1. TiTaIr (C2/m): ML-r2SCAN theoretical density 14.7 g/cm³